Crystal; Symmetry; System; Functional; Result
titanium(IV) carbonate; P21/c, no. 14; -; ML-r2SCAN meta-GGA; gap slope with pressure 20 meV/GPa
Ba3Sc2Bi4; C2/m; -; ML-r²SCAN+rVV10; mean phonon frequency 95 cm-1
Zn2MgIn2 intermetallic; P4/mbm, no. 127; -; ML-r2SCAN meta-GGA; rms Fermi velocity 11.9 ×10⁵ m/s
BaZn2P2 (barium zinc phosphide); P-3m1, no. 164; -; ML-r²SCAN shifted to the HSE06 gap; direct absorption at 589 nm 3.1 per μm
OFeIr4Zn2; P-62m; -; ML-r2SCAN meta-GGA; width of hyperbolic range 0.000 eV
Ca3Se2O; P-3m1; at 300 K; ML-r²SCAN+rVV10; median lifetime (heat carriers) 7.6 ps
Sr3V2Sn2Au2 intermetallic; Fmmm, no. 69; -; ML-r2SCAN meta-GGA; interband ε2 (0.5 eV) 22.3
Ta4Mo3; I4/mmm; -; ML-r2SCAN meta-GGA; absorption of a small sphere in water (400 to 700 nm) 11.5 μm²/μm³